Machine-learning estimates, not calculations

When P4/mmm FeNi(001) on Fm-3m Ni(111) is calculated with ML-predicted r2SCAN+rVV10, the work of separation is 4.82 J/m². When hexagonal Tc(0001)/orthorhombic HfSi2(001) is calculated with ML-predicted r2SCAN+rVV10, the work of separation is 4.35 J/m². We ran ML-predicted r2SCAN+rVV10 on rhombohedral NiS(11-20)/cubic LaMg(110) and found that its work of separation is 3.25 J/m². We ran ML-predicted r2SCAN+rVV10 on tetragonal CoSn2(100)/cubic ScSe(100) and found that its work of separation is 1.16 J/m². We ran ML-predicted r2SCAN+rVV10 on cubic Pd3Sn(111)/fcc Rh(111) and found that its work of separation is 3.63 J/m². When rock-salt PaAs(100)/tetragonal Nb5Te4(100) is calculated with ML-predicted r2SCAN+rVV10, the work of separation is 0.4 J/m². When Y(0001) on ZrN(110) (rock salt structure) is calculated with ML-predicted r2SCAN+rVV10 (remark: this method has passed no lab check, and failed one on pairs that react), the work of separation is 3.47 J/m². When perovskite YScO3(100)/orthorhombic LaGaO3(001) is calculated with ML-predicted r2SCAN+rVV10, the work of separation is 3.03 J/m². We ran ML-predicted r2SCAN+rVV10 on orthorhombic BiTi8O7(010)/tetragonal LaCuOS(101) (remark: this method failed a lab check: work of separation) and found that its work of separation is 1.4 J/m². When orthorhombic MgSiN2(100)/SiO2(001) [I-42d] is calculated with ML-predicted r2SCAN+rVV10, the work of separation is 2.47 J/m². When RuAl(110) on top of cuprite-type Cu2O(111) is calculated with ML-predicted r2SCAN+rVV10 (remark: this method failed a lab check: a work of adhesion's change between two substrates), the work of separation is 2.47 J/m². When Fddd Sc2S3(001) on R-3m RbTbSe2(10-14) is calculated with ML-predicted r2SCAN+rVV10, the work of separation is 0.59 J/m². We ran ML-predicted r2SCAN+rVV10 on 1:2 ordered perovskite Ba3MgNb2O9(10-12)/rhombohedral SrCN2(11-20) and found that its work of separation is 1.28 J/m². We ran ML-predicted r2SCAN+rVV10 on Fm-3m Al(111) on Fm-3m ZrC(100) and found that its work of separation is 2.2 J/m². We ran ML-predicted r2SCAN+rVV10 on rhombohedral Ti5Al2C3(0001)/tetragonal Hf5Te4(100) and found that its work of separation is 1.81 J/m². We ran ML-predicted r2SCAN+rVV10 on orthorhombic TiSi(210)/cubic TaC(100) and found that its work of separation is 1.87 J/m². When cubic TaN(100)/fcc Th(100) is calculated with ML-predicted r2SCAN+rVV10, the work of separation is 2.67 J/m². We ran ML-predicted r2SCAN+rVV10 on P21/c MoO2(010) on Pmc21 InGaN2(010) [wurtzite (10-10)] (remark: this method failed a lab check: work of separation) and found that its work of separation is 1.51 J/m². When orthorhombic CaZrO3(100)/cubic ZrOS(110) is calculated with ML-predicted r2SCAN+rVV10, the work of separation is 1.97 J/m². We ran ML-predicted r2SCAN+rVV10 on Fd-3m LiZn(100) on P213 FeSi(100) (remark: this method failed a lab check: work of separation) and found that its work of separation is 2.94 J/m². We ran ML-predicted r2SCAN+rVV10 on orthorhombic Hf3AlN(010)/cubic LaNi2(110) and found that its work of separation is 3.72 J/m². When rock-salt TbN(100)/orthorhombic Bi2GeO5(100) is calculated with ML-predicted r2SCAN+rVV10, the work of separation is 1.49 J/m². When orthorhombic NiGe(011)/cubic YZn(110) is calculated with ML-predicted r2SCAN+rVV10, the work of separation is 2.82 J/m². We ran ML-predicted r2SCAN+rVV10 on P213 PtAl(111) on R-3m CdCl2(0001) (remark: this method failed a lab check: work of separation) and found that its work of separation is 0.41 J/m². When rhombohedral SrSn2As2(0001)/cubic PbS(111) is calculated with ML-predicted r2SCAN+rVV10 (remark: this method failed a lab check: work of separation), the work of separation is 0.45 J/m². We ran ML-predicted r2SCAN+rVV10 on L12 ScRh3(111)/CaCu5-type ThIr5(0001) and found that its work of separation is 5.06 J/m². When I4/mmm NbGa3(001) on P6/mmm LaGa2(0001) is calculated with ML-predicted r2SCAN+rVV10, the work of separation is 2.51 J/m². We ran ML-predicted r2SCAN+rVV10 on orthorhombic Bi2SiO5(100)/monoclinic ScAl3N4(010) [wurtzite (11-20)] and found that its work of separation is 3.05 J/m². When P21/m HfS3(001) on I-42d CuInSe2(101) is calculated with ML-predicted r2SCAN+rVV10, the work of separation is 0.2 J/m². We ran ML-predicted r2SCAN+rVV10 on L21 Co2FeAl(100)/rhombohedral La4Ti3O12(0001) (remark: this method failed a lab check: work of separation) and found that its work of separation is 1.41 J/m². We ran ML-predicted r2SCAN+rVV10 on tetragonal Ti3Ge(101)/rhombohedral ZnSnF6(01-12) (remark: this method failed a lab check: work of separation) and found that its work of separation is 3.64 J/m². We ran ML-predicted r2SCAN+rVV10 on hcp Lu(0001)/hexagonal ScAl3C3(0001) (remark: this method failed a lab check: work of separation) and found that its work of separation is 2.79 J/m².